Surrogate-model predictions

Calculations on Ba on the Hf sublattice adjacent to the O_i defect in monoclinic HfO2 with ML-HSE06 yield a fixed-charge binding energy for Ba_Hf(0) + O_i(+1) → Ba_Hf–O_i(+1) of 1.53 eV.